Task: estimate the ML-r2SCAN meta-GGA result for triclinic ZnW2Mo6 (#2).
Answer: rigidity modulus 115 GPa

Q: What does ML-PBEsol with spin–orbit coupling give for monoclinic HfZrNiP (#11)?
A: The room-temperature resistivity is 45 μΩ·cm.

Q: What does ML-HSE06 hybrid DFT give for a vacant magnesium site in orthorhombic Mg3BeO4 (#31) (remark: further charges may be stable)?
A: The (1-/0) acceptor level above the valence band is 1.5 eV.

Task: estimate the ML-r²SCAN+rVV10 result for Cd(0001) on BeO(11−20) (remark: this method failed a lab check).
Answer: separation work 0.4 J m-2